Estimates for ideal, clean interfaces

trigonal platinum diselenide (0001) grown on cubic Pd3Sn(111) was studied in ML-predicted r²SCAN+rVV10, where its work of separation equals 1.13 J/m². Within ML-predicted r²SCAN+rVV10, the interface between thallium(0001) and zirconium silicate (101) (zircon structure) (remark: this method failed a lab check: a work of adhesion's change between two substrates) is found to have a work of separation of 0.78 J/m². Within ML-predicted r²SCAN+rVV10, the interface between titanium aluminide (101) and MoSi-terminated trimolybdenum silicide (001) (A15 structure) (remark: this method has passed no lab check, and failed one on pairs that react) is found to have a work of separation of 3.8 J/m². Within ML-predicted r²SCAN+rVV10, hexagonal titanium diboride (0001) grown on hexagonal Ru2B3(10-11) is found to have a work of separation of 6.3 J/m². hexagonal Ru7B3(0001) grown on rhombohedral diyttrium carbide (0001) was studied in ML-predicted r²SCAN+rVV10, where its work of separation equals 3.95 J/m². C49 zirconium disilicide (021) grown on face-centered cubic actinium(110) was studied in ML-predicted r²SCAN+rVV10, where its work of separation equals 2.22 J/m². Within ML-predicted r²SCAN+rVV10, face-centered cubic palladium(110) grown on cubic aluminum arsenide (100) (remark: this method failed a lab check: work of separation) is found to have a work of separation of 3.55 J/m². Within ML-predicted r²SCAN+rVV10, P63/mmc RhTe(10-10) on P4/nmm SrHCl(001) (remark: this method failed a lab check: work of separation) is found to have a work of separation of 0.18 J/m². Pm-3m LuPd(111) on Fm-3m Ag(100) was studied in ML-predicted r²SCAN+rVV10, where its work of separation equals 2.34 J/m². P63/m Nb3Se4(10-10) on Fd-3m Ge(111) was studied in ML-predicted r²SCAN+rVV10 (remark: this method failed a lab check: work of separation), where its work of separation equals 1.36 J/m². the interface between calcium(111) and silicon nitride (0001) (β-silicon nitride structure) was studied in ML-predicted r²SCAN+rVV10 (remark: this method failed its lab check), where its work of separation equals 2.42 J/m². P4/nmm LaOCl(001) on P4/nmm BaZrN2(001) was studied in ML-predicted r²SCAN+rVV10, where its work of separation equals 0.48 J/m². Within ML-predicted r²SCAN+rVV10, trigonal discandium carbide (10-10) grown on orthorhombic Rb2PtS2(011) (remark: this method failed a lab check: work of separation) is found to have a work of separation of 1.01 J/m². hexagonal magnesium(10-11) grown on cubic tetrairon nitride (100) was studied in ML-predicted r²SCAN+rVV10, where its work of separation equals 2.41 J/m². Within ML-predicted r²SCAN+rVV10, I4/mmm Rb2HgO2(001) on F-43m CuCl(110) is found to have a work of separation of 0.21 J/m². Within ML-predicted r²SCAN+rVV10, tetragonal Ti5Si4(001) grown on cubic Ca3BiN(110) (remark: this method failed a lab check: work of separation) is found to have a work of separation of 1.99 J/m². cubic MgSe2(110) grown on orthorhombic zinc orthostannate (100) [spinel (110)] was studied in ML-predicted r²SCAN+rVV10, where its work of separation equals 1.43 J/m². Pmmn TaNi3(010) on I4/mmm OsAl2(110) was studied in ML-predicted r²SCAN+rVV10 (remark: this method failed a lab check: work of separation), where its work of separation equals 4.43 J/m². Within ML-predicted r²SCAN+rVV10, hexagonal Ta3AlC2(0001) grown on face-centered cubic gold(111) is found to have a work of separation of 4.02 J/m². Within ML-predicted r²SCAN+rVV10, CsCl-type TiTc(100) grown on orthorhombic FeAl3Si2(001) is found to have a work of separation of 5.23 J/m². cubic lutetium titanate (100) grown on orthorhombic distrontium germanide (100) was studied in ML-predicted r²SCAN+rVV10, where its work of separation equals 1.06 J/m². Within ML-predicted r²SCAN+rVV10, the interface between vanadium(110) and TaN-terminated tantalum nitride (0001) (ε-TaN structure) (remark: this method has passed no lab check, and failed one on pairs that react) is found to have a work of separation of 4.77 J/m². FeB-type titanium monoboride (001) grown on tetragonal Sr3Ti2O7(001) was studied in ML-predicted r²SCAN+rVV10 (remark: this method failed a lab check: work of separation), where its work of separation equals 1.82 J/m². Within ML-predicted r²SCAN+rVV10, the interface between strontium(111) and V-terminated vanadium aluminum carbide (0001) (211 MAX structure) (remark: this method has passed no lab check, and failed one on pairs that react) is found to have a work of separation of 1.9 J/m². Within ML-predicted r²SCAN+rVV10, Pm-3m ZrRh3(100) on Pm-3m TbHg(100) is found to have a work of separation of 4.05 J/m². Within ML-predicted r²SCAN+rVV10, body-centered cubic potassium(100) grown on cubic lanthanum tristannide (110) is found to have a work of separation of 0.88 J/m². P-4m2 InGaP2(001) [zincblende (100)] on F-43m GaP(110) was studied in ML-predicted r²SCAN+rVV10, where its work of separation equals 1.05 J/m². NaCl-type protactinium nitride (100) grown on polar orthorhombic zirconia(110) was studied in ML-predicted r²SCAN+rVV10 (remark: this method failed a lab check: work of separation), where its work of separation equals 1.88 J/m². Within ML-predicted r²SCAN+rVV10, delafossite PtCoO2(0001) grown on anosovite-type tantalum(V) nitride (001) (remark: this method failed a lab check: work of separation) is found to have a work of separation of 3.52 J/m². hexagonal LaZn5(0001) grown on tetragonal SrCu2O2(100) was studied in ML-predicted r²SCAN+rVV10 (remark: this method failed a lab check: work of separation), where its work of separation equals 1.62 J/m². Within ML-predicted r²SCAN+rVV10, delafossite PtCoO2(0001) grown on trigonal cadmium metaarsenate (10-10) (remark: this method failed a lab check: work of separation) is found to have a work of separation of 3.37 J/m². tetragonal barium molybdate (001) grown on cubic magnesium aluminate (100) was studied in ML-predicted r²SCAN+rVV10, where its work of separation equals 1.96 J/m².